Rough figures, taken from calculations and perturbed at random

[approximate HSE06] C (Fd-3m), Ge on C's site next to a vacancy of C: (−2/−1) thermodynamic transition level above the valence band edge = 3.53 eV
[approximate HSE06] 4H-SiC, pair made of chlorine at the carbon position and vanadium at the silicon position: (−1/0) thermodynamic transition level above the valence band edge = 2.79 eV
[approximate HSE06] m-ZrO₂, pair made of magnesium at the zirconium position and an oxygen-site vacancy (Mg(Zr)–V(O)): association energy (positive if bound) for Mg(Zr)⁻² + V(O)⁺¹ → (Mg(Zr)-V(O))⁻¹ = 0.94 eV
[approximate HSE06] c-In₂O₃, pair made of carbon at the oxygen position and germanium at the indium position (C(O)–Ge(In)) (remark: the host may rearrange around C_O–Ge_In(+7); C_O–Ge_In(+7) may not be converged; the host may rearrange around C_O–Ge_In(+5); C_O–Ge_In(+5) may not be converged): (+5/+7) thermodynamic transition level above the valence band edge = 0.75 eV
[approximate HSE06] beta-Si₃N₄, pair made of aluminum at the silicon position and hafnium at the silicon position (Al(Si)–Hf(Si)): association energy (positive if bound) for Fermi level in the middle of the gap = -0.44 eV
[approximate HSE06] Hf1 O4 Zr1 (Pc, monoclinic), pair made of gallium at the hafnium position and an oxygen-site vacancy (Ga(Hf)–V(O)), alloy in an ordered configuration: association energy (positive if bound) for Ga(Hf)⁻¹ + V(O)⁰ → (Ga(Hf)-V(O))⁻¹ = 1.21 eV
[approximate HSE06] Si (Fd-3m), Ar migration by the interstitial mechanism, diamond-cubic, charge 0: energy barrier for three-dimensional migration = 0.94 eV
[approximate HSE06] wurtzite GaN (P6₃mc, hexagonal), pair made of fluorine at the nitrogen position and oxygen at the nitrogen position (F(N)–O(N)): (+1/+3) thermodynamic transition level above the valence band edge = 2.14 eV
[approximate HSE06] monoclinic HfO₂ (P2₁/c, monoclinic), pair made of fluorine at the oxygen position and zirconium at the hafnium position (F(O)–Zr(Hf)): association energy (positive if bound) for F(O)⁰ + Zr(Hf)⁰ → (F(O)-Zr(Hf))⁰ = 0.67 eV
[approximate HSE06] zinc-blende GaAs (F-43m, cubic), pair made of copper at the gallium position and zinc at the gallium position (Cu(Ga)–Zn(Ga)): association energy (positive if bound) for neutral defects = 0.37 eV